Source of all values: a machine-learned model estimating the named method's output, not calculations or measurements. Some random noise has been added.

Q: What is the ML-HSE06 defect binding energy (pair and separate parts all uncharged, positive means bound) for the S interstitial and Si on the O sublattice on neighbouring sites in bixbyite Y2O3? A: about 3.0 eV.
In this work, the defect-pair binding energy (all species neutral, positive for attraction) for one C atom in place of a host P atom adjacent to substitutional Cl on the P site in InP (F-43m) at the ML-HSE06 level is 1.52 eV.
Question: For α-Al2O3 with Re substituting for Al sitting right next to the Sb-on-O substitution, what is the pair dissociation energy (energy needed to split the neutral pair into isolated neutral defects) in ML-HSE06? Answer: 1.6 eV.
We consider the Sc interstitial with one P atom in place of a host Al atom as its nearest neighbour in rhombohedral LaAlO3, for which the ML-HSE06 binding energy (drop in energy from two distant neutral defects to one neutral pair) is 1.8 eV.
This section concerns interstitial Ta in the first coordination shell of one Ru atom in an interstitial position in rutile TiO2, whose neutral-pair binding energy (positive when the pair is more stable than its separate neutral parts) in ML-HSE06 is -1.66 eV.
The predicted binding energy (neutral pair relative to its separate neutral parts, positive if bound) for an adsorbed N atom taken up by the V_Te defect in monolayer MoTe2, using ML-HSE06, is 3.1 eV.
The pairing energy (isolated neutral defects minus neutral pair, positive if bound) obtained with ML-HSE06 for a defect pair in MgO (Fm-3m) with C on the Mg sublattice next to the Y_Mg substitutional defect is 1.5 eV.
Going by ML-HSE06, the defect-pair binding energy (all species neutral, positive for attraction) for the Cr_Zr substitutional defect immediately neighbouring the Sr-on-Si substitution in zircon, ZrSiO4 should be about 2.29 eV.
ML-HSE06 puts the neutral complex binding energy for a single Ga atom replacing Sn paired with one Al atom in an interstitial position at nearest-neighbour distance in litharge-type SnO at about 1.30 eV.
Note on the nearest-neighbour pair of N occupying one O site and interstitial H in polar orthorhombic HfO2 (remark: all defects neutral): defect-defect binding energy with ML-HSE06 is 4.36 eV.
Estimated neutral complex binding energy for the Pd interstitial directly beside one Na atom in an interstitial position in cuprite Cu2O (ML-HSE06): 1.5 eV.
ML-HSE06 neutral-pair binding energy (positive when the pair is more stable than its separate neutral parts) for the nearest-neighbour configuration of substitutional Bi on the As site and one Ni atom in an interstitial position in BAs: 0.3 eV.
